Machine-learning estimates, not calculations

At the ML-predicted HSE06 level, a vacant Ga site paired with Ca substituting for Ga at nearest-neighbour distance in zinc-blende GaAs (remark: shallow levels aren't counted) shows a -2/-3 level, VBM-referenced of 0.87 eV.

According to surrogate HSE06, a vacancy left by a missing N atom in the first coordination shell of Hf on the Ga sublattice in alpha-GaN (remark: shallow levels aren't counted) has a +1/0 level relative to the VBM of 2.41 eV.

At the ML-HSE06 level, I on O's site next to Ti on Zn's site in wurtzite ZnO [P63mc] (remark: shallow levels aren't counted) shows a thermodynamic charge transition level (+3/+2) from the valence band of 1.71 eV.

According to surrogate HSE06, substitutional Ag on the Hf sublattice next to C in place of one O atom in monoclinic HfO2 [P21/c] (remark: shallow levels aren't counted) has a thermodynamic -1/-2 level above the valence band of 3.76 eV.

At the surrogate HSE06 level, Sc on La's site next to Y on Al's site in rhombohedral LaAlO3 (remark: shallow levels aren't counted) shows a transition level above valence band (+2/+1) of 0.18 eV.

According to ML-estimated HSE06, a complex of carbon substituting for oxygen and interstitial nitrogen in alpha-Al2O3 (remark: shallow levels aren't counted) has a position of the +1/0 level above the VBM of 3.93 eV.

According to surrogate HSE06, zinc substituting for silicon beside scandium substituting for silicon in beta-Si3N4 (remark: shallow levels aren't counted) has a ε(0/-1) above the valence band maximum of 0.72 eV.

At the surrogate HSE06 level, Zr occupying one Si site as a nearest neighbour of one Mn atom in an interstitial position in 4H-SiC (remark: shallow levels aren't counted) shows a ε(+3/+2) above the valence band maximum of 0.15 eV.